Surrogate-model predictions

With estimated r2SCAN+rVV10, we obtain for P-4m2 AlInP2(100) [zincblende (110)] on top of Pmc21 ScAlN2(110) [wurtzite (10-10)] a work of separation of 1.37 J/m². With estimated r2SCAN+rVV10, we obtain for P43212 ZnP2(001) on top of P63/mmc LiNbO2(0001) a work of separation of 0.6 J/m². Calculations on P4/mbm Mo3B2(201) on top of R-3m B6As(10-11) with estimated r2SCAN+rVV10 (remark: this method failed a lab check: work of separation) yield a work of separation of 3.39 J/m². Calculations on Fm-3m NaCl(100) on top of P4/nmm AgLaOS(001) with estimated r2SCAN+rVV10 yield a work of separation of 0.66 J/m². Calculations on Fm-3m CsF(100) on top of R3m MoS2(0001) with estimated r2SCAN+rVV10 yield a work of separation of 0.25 J/m². Calculations on a Zn(0001) coating on ZnF2(110) with estimated r2SCAN+rVV10 (remark: this method failed a lab check: a work of adhesion's change between two substrates) yield a work of separation of 0.5 J/m². Calculations on Cmcm ScGe(001) on P4/mbm Hf3Si2(110) with estimated r2SCAN+rVV10 yield a work of separation of 2.95 J/m². With estimated r2SCAN+rVV10, we obtain for Immm Nb3B4(001) on top of P4/nmm PbClF(001) (remark: this method failed a lab check: work of separation) a work of separation of 1.2 J/m². Calculations on Fm-3m HfC(100) on top of Ibam Ti6Ge5(110) with estimated r2SCAN+rVV10 yield a work of separation of 2.4 J/m². Calculations on Pnma SrRuO3(010) on Fm-3m ScAs(100) with estimated r2SCAN+rVV10 yield a work of separation of 2.84 J/m². Calculations on Pm-3m Ni3Ge(111) on top of R-3m Sb(01-15) with estimated r2SCAN+rVV10 yield a work of separation of 1.81 J/m². With estimated r2SCAN+rVV10, we obtain for P4/mmm CoPt(101) on top of R-3m Sr2NI(10-14) (remark: this method failed a lab check: work of separation) a work of separation of 1.09 J/m². With estimated r2SCAN+rVV10, we obtain for Pm-3m Ti3AlN(111) on top of P63/mmc V2AlC(0001) a work of separation of 5.36 J/m². Calculations on Fm-3m TiN(100) on top of Pnma PtGe(001) with estimated r2SCAN+rVV10 yield a work of separation of 1.4 J/m². With estimated r2SCAN+rVV10, we obtain for P63/mmc Os(0001) on top of R-3c ScBO3(10-14) (remark: this method failed a lab check: work of separation) a work of separation of 1.13 J/m². With estimated r2SCAN+rVV10, we obtain for Fm-3m ScSe(100) on top of P6/mmm TaB2(10-12) a work of separation of 2.07 J/m². With estimated r2SCAN+rVV10, we obtain for R-3m PdCoO2(0001) on top of I4/mcm Ta2Ni(110) a work of separation of 6.27 J/m². Calculations on I4/mcm Fe2B(001) on top of R-3 BaSnF6(10-10) with estimated r2SCAN+rVV10 (remark: this method failed a lab check: work of separation) yield a work of separation of 0.85 J/m². With estimated r2SCAN+rVV10, we obtain for P-3m1 Ni2In3(01-11) on I4/mmm Ca4Sb2O(001) (remark: this method failed a lab check: work of separation) a work of separation of 0.97 J/m². With estimated r2SCAN+rVV10, we obtain for I4/mcm CuAl2(110) on top of Pnma SrZrO3(010) (remark: this method failed a lab check: work of separation) a work of separation of 1.64 J/m². Calculations on P6/mmm YCu5(10-10) on top of Fm-3m Au(110) with estimated r2SCAN+rVV10 yield a work of separation of 3.33 J/m². Calculations on P4/mmm TiAlN2(001) [rock salt (100)] on top of Pnnm NiSb2(101) with estimated r2SCAN+rVV10 yield a work of separation of 1.73 J/m². With estimated r2SCAN+rVV10, we obtain for Pm-3m TmAu(100) on top of Im-3m Fe(111) a work of separation of 3.56 J/m². Calculations on I41md TaP(001) on top of Pbcn V2C(010) with estimated r2SCAN+rVV10 yield a work of separation of 4.85 J/m². With estimated r2SCAN+rVV10, we obtain for R-3m KDyS2(0001) on top of F-43m AlAs(100) a work of separation of 0.34 J/m². With estimated r2SCAN+rVV10, we obtain for Fm-3m MgO(100) on top of Immm Li2PdO2(001) a work of separation of 1.13 J/m². With estimated r2SCAN+rVV10, we obtain for Immm Na2PtO2(010) on top of Fm-3m NaBr(100) a work of separation of 0.56 J/m². With estimated r2SCAN+rVV10, we obtain for I4/mcm Ta2B(001) on top of Pa-3 RuSe2(100) (remark: this method failed a lab check: work of separation) a work of separation of 3.55 J/m². With estimated r2SCAN+rVV10, we obtain for Fm-3m Co(100) on top of P-3m1 CaMg2N2(10-11) (remark: this method failed a lab check: work of separation) a work of separation of 0.95 J/m². Calculations on I4/m Nb4N5(100) on top of P63/mmc Co(10-10) with estimated r2SCAN+rVV10 yield a work of separation of 2.49 J/m². Calculations on P-6m2 MoC(11-20) on I41/amd YSi2(001) with estimated r2SCAN+rVV10 yield a work of separation of 3.48 J/m². With estimated r2SCAN+rVV10, we obtain for Pnnm Zr2Se(010) on top of P63/mmc PdTe(0001) a work of separation of 2.92 J/m².